Estimates for ideal, clean interfaces

Ag(111) (Fm-3m) deposited on KI(100) (Fm-3m)
functional: surrogate r2SCAN+rVV10
remark: this method failed a lab check: work of separation
separation work: 0.4 J/m2

Zr2InN(0001) (P6_3/mmc) deposited on Ta4AlC3(0001) (P6_3/mmc)
functional: surrogate r2SCAN+rVV10
separation work: 4.3 J/m2

Nb(100) (Im-3m) deposited on Cu2SnTe3(010) (Imm2)
functional: surrogate r2SCAN+rVV10
separation work: 2.9 J/m2

Si(100) (Fd-3m) deposited on YCuS2(101) (Pnma)
functional: surrogate r2SCAN+rVV10
separation work: 1.5 J/m2

Au(100) (Fm-3m) deposited on BPO4(100) (I-4)
functional: surrogate r2SCAN+rVV10
remark: this method failed a lab check: work of separation
separation work: 0.3 J/m2

SrHg(111) (Pm-3m) deposited on TbZn(111) (Pm-3m)
functional: surrogate r2SCAN+rVV10
separation work: 1.9 J/m2

TiN(001)–SiC(10−10) (4H type) interface
functional: surrogate r2SCAN+rVV10
remark: this method failed its lab check
ideal work of separation (W_sep): 2.2 J/m2

PrMg2(110) (Fd-3m) deposited on Ba2Nb5O9(001) (P4/mmm)
functional: surrogate r2SCAN+rVV10
separation work: 1.9 J/m2

Lu2Ti2O7(110) (Fd-3m) deposited on Lu2Sn2O7(110) (Fd-3m)
functional: surrogate r2SCAN+rVV10
separation work: 1.7 J/m2

I4/mmm Pt2Si(101) on Pnma Nd2S3(101)
functional: surrogate r2SCAN+rVV10
remark: this method failed a lab check: work of separation
separation work: 1.1 J/m2

Hf3Ge2(110) (P4/mbm) deposited on TiO2(101) (I4_1/amd)
functional: surrogate r2SCAN+rVV10
remark: this method failed a lab check: work of separation
separation work: 2.5 J/m2

ZrSiS(001) (P4/nmm) deposited on Sb(01-15) (R-3m)
functional: surrogate r2SCAN+rVV10
separation work: 0.3 J/m2

TbZn(110) (Pm-3m) deposited on NaBr(100) (Fm-3m)
functional: surrogate r2SCAN+rVV10
remark: this method failed a lab check: work of separation
separation work: 0.5 J/m2

In(101) on Ta2Si(101) (CuAl2 structure)
functional: surrogate r2SCAN+rVV10
remark: this method has passed no lab check, and failed one on pairs that react
ideal work of separation (W_sep): 2.3 J/m2

PtSe2(0001) (P-3m1) deposited on TaO2(101) (P4_2/mnm)
functional: surrogate r2SCAN+rVV10
separation work: 0.8 J/m2

Ta2Ni(110) (I4/mcm) deposited on Ta2Si(101) (I4/mcm)
functional: surrogate r2SCAN+rVV10
separation work: 4.8 J/m2

AuSn(0001) (P6_3/mmc) deposited on HfB12(100) (Fm-3m)
functional: surrogate r2SCAN+rVV10
separation work: 2.5 J/m2

LaCd(100) (Pm-3m) deposited on MgGeP2(100) (I-42d)
functional: surrogate r2SCAN+rVV10
remark: this method failed a lab check: work of separation
separation work: 3.3 J/m2

NdPt2(110) (Fd-3m) deposited on Pt(111) (Fm-3m)
functional: surrogate r2SCAN+rVV10
separation work: 3.8 J/m2

SrPd5(10-10) (P6/mmm) deposited on Tl2O(0001) (R-3m)
functional: surrogate r2SCAN+rVV10
remark: this method failed a lab check: work of separation
separation work: 1.6 J/m2

TaS2(0001) (P6_3/mmc) deposited on Hf3Ge2(110) (P4/mbm)
functional: surrogate r2SCAN+rVV10
separation work: 2 J/m2

HoMg(100) (Pm-3m) deposited on MnIr(112) (P4/mmm)
functional: surrogate r2SCAN+rVV10
separation work: 3.6 J/m2

Ag(100) (Fm-3m) deposited on MoP(0001) (P-6m2)
functional: surrogate r2SCAN+rVV10
separation work: 3.1 J/m2

Ni2Ge(100) (Pnma) deposited on NbRu(101) (P4/mmm)
functional: surrogate r2SCAN+rVV10
separation work: 3.7 J/m2